Estimated by a model fitted to DFT

## θ-alumina, Mn_{i} diffusion, q=+4
estimated HSE results
migration barrier: 1.64 eV